Estimates for ideal, clean interfaces

Q: What does ML-r2SCAN+rVV10 give for the Co2FeSi(111) [Fm-3m]/ZrB12(111) [Fm-3m] interface?
A: The interface separation energy is 5.49 J m-2.

Q: What does ML-r2SCAN+rVV10 give for Cr(110) on a calcite-structured CaCO3(10−14) substrate (remark: this method failed a lab check: a work of adhesion's change between two substrates)?
A: The work of interfacial separation per unit area is 1.06 J m-2.

Task: estimate the ML-r2SCAN+rVV10 result for the LaMg3(100) [Fm-3m]/Cr5B3(001) [I4/mcm] interface.
Answer: interface separation energy 3.01 J m-2

Q: What does ML-r2SCAN+rVV10 give for Al3Sc(111) on a B-terminated aluminium diboride-structured NbB2(0001) substrate (remark: this method has passed no lab check, and failed one on pairs that react)?
A: The work of interfacial separation per unit area is 3.11 J m-2.

Task: estimate the ML-r2SCAN+rVV10 result for the ScSe(100) [Fm-3m]/Si2N2O(110) [Cmc21] interface (remark: this method failed a lab check: work of separation).
Answer: interface separation energy 1.57 J m-2

Q: What does ML-r2SCAN+rVV10 give for the PtGe2(110) [Pnnm]/Ni3Se2(10-11) [R32] interface?
A: The interface separation energy is 1.34 J m-2.

Task: estimate the ML-r2SCAN+rVV10 result for P-6m2 WN(0001) on P4/mbm KAlF4(102) (remark: this method failed a lab check: work of separation).
Answer: interface separation energy 0.57 J m-2

Task: estimate the ML-r2SCAN+rVV10 result for P4/mmm TiAl(101) on P63mc Ru7B3(0001).
Answer: interface separation energy 5.34 J m-2

Task: estimate the ML-r2SCAN+rVV10 result for the Ni3Si(110) [Pm-3m]/NaBr(110) [Fm-3m] interface (remark: this method failed a lab check: work of separation).
Answer: interface separation energy 0.99 J m-2

Task: estimate the ML-r2SCAN+rVV10 result for I41/amd Zr9S2(001) on P43212 Y2Ge2O7(001) (remark: this method failed a lab check: work of separation).
Answer: interface separation energy 1.69 J m-2

Q: What does ML-r2SCAN+rVV10 give for the Mo3Ge(100) [Pm-3n]/Ni3Se2(11-20) [R32] interface?
A: The interface separation energy is 4.46 J m-2.

Task: estimate the ML-r2SCAN+rVV10 result for C2/m Ni3Sn4(001) on Fd-3m C(110) (remark: this method failed a lab check: work of separation).
Answer: interface separation energy 2.77 J m-2

Q: What does ML-r2SCAN+rVV10 give for the GdScO3(100) [Pnma]/Cu2GeSe3(010) [Cc] interface?
A: The interface separation energy is 1.11 J m-2.

Q: What does ML-r2SCAN+rVV10 give for the LaBi(100) [Fm-3m]/Na2PtO2(001) [Immm] interface (remark: this method failed a lab check: work of separation)?
A: The interface separation energy is 0.99 J m-2.

Q: What does ML-r2SCAN+rVV10 give for the ThTe(111) [Pm-3m]/Hf2Ge(112) [I4/mcm] interface?
A: The interface separation energy is 3.2 J m-2.

Q: What does ML-r2SCAN+rVV10 give for Pd(001) on an orthorhombic perovskite-structured LaInO3(010) substrate (remark: this method failed a lab check: a work of adhesion's change between two substrates)?
A: The work of interfacial separation per unit area is 2.06 J m-2.

Task: estimate the ML-r2SCAN+rVV10 result for the Mo5Ge3(100) [I4/mcm]/NbP(103) [I41md] interface.
Answer: interface separation energy 2.28 J m-2

Task: estimate the ML-r2SCAN+rVV10 result for the NaCl(100) [Fm-3m]/ZnFe2O4(100) [Fd-3m] interface.
Answer: interface separation energy 0.57 J m-2

Task: estimate the ML-r2SCAN+rVV10 result for the SrAg5(0001) [P6/mmm]/HoAs(100) [Fm-3m] interface.
Answer: interface separation energy 1.41 J m-2

Q: What does ML-r2SCAN+rVV10 give for Al(111) on V-ended SrVO3(001) (cubic perovskite structure) (remark: this method has passed no lab check, and failed one on pairs that react)?
A: The work of interfacial separation per unit area is 1.5 J m-2.

Task: estimate the ML-r2SCAN+rVV10 result for the Zr5Si3(10-10) [P63/mcm]/PtAl(110) [P213] interface.
Answer: interface separation energy 3.71 J m-2

Task: estimate the ML-r2SCAN+rVV10 result for the Ni3Se2(01-12) [R32]/Ca3SnO(110) [Pm-3m] interface (remark: this method failed a lab check: work of separation).
Answer: interface separation energy 1.42 J m-2

Q: What does ML-r2SCAN+rVV10 give for I41/amd Mo2N(001) on I4/mmm Bi2O2Se(112) (remark: this method failed a lab check: work of separation)?
A: The interface separation energy is 1.8 J m-2.

Task: estimate the ML-r2SCAN+rVV10 result for the BaNbO3(100) [Pm-3m]/BaSnO3(100) [Pm-3m] interface (remark: this method failed a lab check: work of separation).
Answer: interface separation energy 3.18 J m-2

Q: What does ML-r2SCAN+rVV10 give for P63/mmc Tc(10-10) on I4/mmm MoSi2(101)?
A: The interface separation energy is 4.95 J m-2.

Q: What does ML-r2SCAN+rVV10 give for Im-3m Li(110) on P4/mmm SrNb4O6(001)?
A: The interface separation energy is 1.67 J m-2.

Q: What does ML-r2SCAN+rVV10 give for the HfRu(100) [Pm-3m]/GaP(110) [F-43m] interface (remark: this method failed a lab check: work of separation)?
A: The interface separation energy is 3.35 J m-2.

Q: What does ML-r2SCAN+rVV10 give for I-42m Cu2CdSnTe4(001) on Fm-3m NaCl(100)?
A: The interface separation energy is 0.22 J m-2.

Q: What does ML-r2SCAN+rVV10 give for the YAg(100) [Pm-3m]/WC(10-10) [P-6m2] interface?
A: The interface separation energy is 4.07 J m-2.

Task: estimate the ML-r2SCAN+rVV10 result for I4/mmm MoSi2(101) on P63/mmc CuS(0001).
Answer: interface separation energy 1.94 J m-2

Q: What does ML-r2SCAN+rVV10 give for the ZrRh3(100) [Pm-3m]/InF3(10-14) [R-3c] interface (remark: this method failed a lab check: work of separation)?
A: The interface separation energy is 2.6 J m-2.

Task: estimate the ML-r2SCAN+rVV10 result for the CoAl(110) [Pm-3m]/MoN(10-10) [P63mc] interface.
Answer: interface separation energy 3.32 J m-2